Estimates for ideal, clean interfaces

crystal & functional & remark & ideal work of separation [J/m2] \\
\hline
I4/mmm TaNi2(112) on Pm-3m TmAu(100) & estimated r2SCAN+rVV10 & - & 3.57 \\
Ge$_{2}$ON$_{2}$(110) on top of Bi$_{2}$O$_{2}$Se(112) & estimated r2SCAN+rVV10 & - & 1.1 \\
I4/mcm Cr5B3(112) on P-3m1 La2O2Se(01-11) & estimated r2SCAN+rVV10 & this method failed a lab check: work of separation & 1.85 \\
Fm-3m K2O(111) on Cmc21 Rb2Se3(110) & estimated r2SCAN+rVV10 & - & 0.44 \\
MnAl(001) on top of LaGa$_{2}$(10$\bar{1}$1) & estimated r2SCAN+rVV10 & - & 2.47 \\
ZrTe(10$\bar{1}$1) on top of LuVO$_{4}$(110) & estimated r2SCAN+rVV10 & this method failed a lab check: work of separation & 1.69 \\
Nb(110)/CoSi$_{2}$(111) (fluorite structure) interface & estimated r2SCAN+rVV10 & this method has passed no lab check, and failed one on pairs that react & 4.07 \\
Al(100) on top of ScPO$_{4}$(110) & estimated r2SCAN+rVV10 & this method failed a lab check: work of separation & 0.55 \\
Sc$_{5}$Ge$_{3}$(10$\bar{1}$0) on top of ZnSnAs$_{2}$(110) & estimated r2SCAN+rVV10 & this method failed a lab check: work of separation & 2.16 \\
Fm-3m GeTe(110) on F-43m BeSe(110) & estimated r2SCAN+rVV10 & - & 0.26 \\
Ta$_{2}$B(211) on top of ZrSi$_{2}$(001) & estimated r2SCAN+rVV10 & - & 3.87 \\
Fm-3m Rh(111) on I4/mmm Pt2Si(100) & estimated r2SCAN+rVV10 & - & 4 \\
NbSb$_{2}$(001) on top of Ni$_{3}$Ge(110) & estimated r2SCAN+rVV10 & - & 4.09 \\
Pm-3m KMgF3(100) on P42/nmc HgI2(001) & estimated r2SCAN+rVV10 & - & 0.22 \\
P-3m1 TiSe2(0001) on R-3m RbSmS2(0001) & estimated r2SCAN+rVV10 & this method failed a lab check: work of separation & 0.3 \\
Os(0001)/VSi-terminated V$_{3}$Si(001) (A15 structure) interface & estimated r2SCAN+rVV10 & this method has passed no lab check, and failed one on pairs that react & 5.91 \\
TiGe$_{2}$(010) on top of PrN(100) & estimated r2SCAN+rVV10 & this method failed a lab check: work of separation & 1.25 \\
P63/m Ba4Ta2O9(0001) on Pnnm FeAs2(001) & estimated r2SCAN+rVV10 & - & 0.54 \\
Fm-3m CoSi2(111) on P63/mmc Cd(0001) & estimated r2SCAN+rVV10 & - & 1.34 \\
YPo(100) on top of orthorhombic BaTiO$_{3}$(100) & estimated r2SCAN+rVV10 & this method failed a lab check: work of separation & 1.43 \\
Im-3m Ta(100) on P63/mmc Ru(10-11) & estimated r2SCAN+rVV10 & - & 5.37 \\
MoSi$_{2}$(001) on top of ferroelectric orthorhombic HfO$_{2}$(100) & estimated r2SCAN+rVV10 & this method failed a lab check: work of separation & 1.61 \\
TlF$_{3}$(101) on top of CeO$_{2}$(111) & estimated r2SCAN+rVV10 & - & 1.54 \\
ZrTe$_{3}$(10$\bar{1}$) on top of BaO(100) & estimated r2SCAN+rVV10 & this method failed a lab check: work of separation & 0.6 \\
LaGa$_{2}$(0001) on top of CuCl(110) & estimated r2SCAN+rVV10 & this method failed a lab check: work of separation & 2.13 \\
WS$_{2}$(0001) on top of SrH$_{2}$(011) & estimated r2SCAN+rVV10 & - & 0.41 \\
PdSe$_{2}$(001) on top of NaCl(110) & estimated r2SCAN+rVV10 & - & 0.25 \\
MoC(11$\bar{2}$0) on top of VN(100) & estimated r2SCAN+rVV10 & - & 3.46 \\
BaNb$_{4}$O$_{6}$(100) on top of SrP(10$\bar{1}$0) & estimated r2SCAN+rVV10 & this method failed a lab check: work of separation & 2.3 \\
DyH$_{2}$(111) on top of fcc Co(100) & estimated r2SCAN+rVV10 & - & 2.49 \\
Ru$_{7}$B$_{3}$(10$\bar{1}$0) on top of Pd$_{3}$S(111) & estimated r2SCAN+rVV10 & - & 3.69 \\
Pd(111) on top of Ta$_{6}$S(10$\bar{1}$) & estimated r2SCAN+rVV10 & - & 4.47 \\